Source of all values: a machine-learned model estimating the named method's output, not calculations or measurements. Some random noise has been added.

Note that the ML-predicted r2SCAN meta-GGA interfacial work of separation (both surfaces relaxed, impurity retained by the one that binds it more strongly) for TiAl(101) deposited over Mg at 0.71 monolayer coverage on Hf-terminated orthorhombic perovskite-type SrHfO3(010) (remark: not checked against measurements) is about 0.6 J m-2.
If ML-predicted HSE06 hybrid DFT is used for the Mg-on-Mo substitution immediately neighbouring the Pd_Mo substitutional defect in 1L-MoSe2, the resulting neutral binding energy (referenced to the two isolated neutral defects, positive if pairing is favoured) is about 1.20 eV.
Property: binding energy (positive if they attract) (between neutral defects); system: the S_O–Ag_i complex in Cu2O (No. 224); ML-predicted HSE06 hybrid DFT value: 0.35 eV.
For the binding energy E_b (energy cost of separating the pair) for neutral defects for the Pd–Fe complex (Pd_Si–Feᵢ) in elemental silicon, the ML-predicted HSE06 hybrid DFT value is about 2.04 eV.
For a system consisting of a layer of Li(110) on a substrate of TaN-terminated ε-Fe2N-type Ta2N(-12-11) with an amount of C equivalent to 1.17 ML sandwiched between them (remark: not checked against measurements), the ML-predicted r2SCAN meta-GGA relaxed work of adhesion is 2.6 J m-2.
Note that the ML-predicted HSE06 hybrid DFT pair binding energy (energy cost of separating the pair) for neutral pair from neutral constituents for Bi on Ge's site next to Zn on Ge's site in zinc-blende SiGe (F-43m, an ordered alloy) is about 1.5 eV.
This section concerns Pd_{Ge}-Cr_{i} in zinc-blende Si0.5Ge0.5 (F-43m, compositionally ordered alloy), whose binding energy (positive if they attract) (between neutral defects) in ML-predicted HSE06 hybrid DFT is 1.8 eV.
Note on a defect pair of a substitutional S atom and a Zr interstitial in diamond-cubic Ge (Fd-3m): pair binding energy (positive if bound) for neutral defects with ML-predicted HSE06 hybrid DFT is about 2.3 eV.
Density functional theory with ML-predicted HSE06 hybrid DFT puts the binding energy Eb (positive = bound) for neutral pair from neutral constituents for P on Ge's site next to Se on O's site in alpha-quartz GeO2 (P3121) at about -0.51 eV.
When an interface holding S at 1/4 monolayer coverage between Zr(0001) and A-type sesquioxide-type La2O3(0001) (remark: not checked against measurements) is treated with ML-predicted r2SCAN meta-GGA, the work of separation is 1.87 J m-2.
The ML-predicted HSE06 hybrid DFT data give the binding energy of the complex for neutral defects (positive if bound) for Li substituting for Cd adjacent to a missing Cd atom in zincblende cadmium(II) telluride as 0.24 eV.
For the binding energy of the complex (> 0 is attractive) for neutral defects of F on Si's site next to vanadium on Si's site in diamond cubic Si (Fd-3m), ML-predicted HSE06 hybrid DFT yields 2.1 eV.
Method: ML-predicted r²SCAN+rVV10; property: relaxed work of separation (cost per unit area of detaching the film, with the impurity on the more favourable face); structure: a film of AgMg(110) on aluminium diboride-type ScB2(10-11) with a sheet density of 4.8e14 F atoms per cm² at the interface (remark: this method has passed no lab check, and failed one on pairs that react); value: 1.3 J m-2.
As for the Ru interstitial bound to the vacancy-centred Mg4V cluster in diamond-cubic Ge, the trapping energy (energy released when the neutral cluster binds one more neutral interstitial) with ML-predicted HSE06 hybrid DFT comes out at 2.3 eV.
The predicted interface segregation energy (lowest-energy interface site minus semiconductor bulk site) for an interface between Ag (fcc) and Ge(001) containing an extra Fe atom between lattice sites (remark: an idealized interface), using ML-predicted r2SCAN meta-GGA, is -1.2 eV.
Next is a substitutional indium dopant neighboring a substitutional nitrogen dopant (InGe–NGe) in Ge, where ML-predicted HSE06 hybrid DFT puts the binding energy (> 0 is attractive) for neutral pair from neutral constituents at 1.7 eV.
We report the ML-predicted HSE06 hybrid DFT binding energy (energy cost of separating the pair) for neutral defects for Hf on Ge's site next to interstitial Pd in diamond-cubic Ge (Fd-3m) as 1.0 eV.
